Surrogate-model predictions

* Pnma NiSi (001)/I4_1/amd Sn (101) interface: ML-r2SCAN+rVV10 work of separation 1.7 J/m^2
* Im-3m K (100)/Cmcm KCuO2 (010) interface: ML-r2SCAN+rVV10 (remark: this method failed a lab check: work of separation) work of separation 0.7 J/m^2
* Pm-3m MgPd(110) on P42/mnm TiO2(110): ML-r2SCAN+rVV10 (remark: this method failed a lab check: work of separation) work of separation 1.4 J/m^2
* Pd (001) on TiO2-terminated cubic perovskite-type BaTiO3 (001): ML-r2SCAN+rVV10 (remark: this method failed a lab check: a work of adhesion's change between two substrates) work of separation 1.5 J/m^2
* P6_222 NbSi2 (10-11)/Pm-3n V3Si (100) interface: ML-r2SCAN+rVV10 work of separation 4.3 J/m^2
* Pm-3m PrCd (100)/Fm-3m Ir2P (100) interface: ML-r2SCAN+rVV10 work of separation 4.7 J/m^2
* R3m InSe (0001)/C2/m In2Ge2O7 (010) interface: ML-r2SCAN+rVV10 work of separation 0.4 J/m^2
* P-3m1 Sm2O2S(0001) on P6322 BaAl2O4(0001): ML-r2SCAN+rVV10 work of separation 1.6 J/m^2
* Pmmn Cu3Sn(100) on Fm-3m RbF(100): ML-r2SCAN+rVV10 (remark: this method failed a lab check: work of separation) work of separation 0.3 J/m^2
* Fm-3m HfB12(100) on Pm-3m PdCu3(100): ML-r2SCAN+rVV10 work of separation 4 J/m^2
* C2 Ni5Ge3 (100)/Fm-3m SnTe (100) interface: ML-r2SCAN+rVV10 (remark: this method failed a lab check: work of separation) work of separation 1.9 J/m^2
* Fm-3m Co2MnSi(111) on Pm-3m LaPb3(111): ML-r2SCAN+rVV10 work of separation 2.5 J/m^2
* P6322 Ni3N(0001) on F-43m InSb(111)B: ML-r2SCAN+rVV10 (remark: this method failed a lab check: work of separation) work of separation 2.6 J/m^2
* P-6m2 TaN (11-20)/Fm-3m GeTe (110) interface: ML-r2SCAN+rVV10 (remark: this method failed a lab check: work of separation) work of separation 1.9 J/m^2
* Fm-3m Au(111) on P42/mnm SnO2(100): ML-r2SCAN+rVV10 (remark: this method failed a lab check: work of separation) work of separation 0.8 J/m^2
* Pnma IrGe (001)/R-3m HgIn (11-20) interface: ML-r2SCAN+rVV10 work of separation 1.9 J/m^2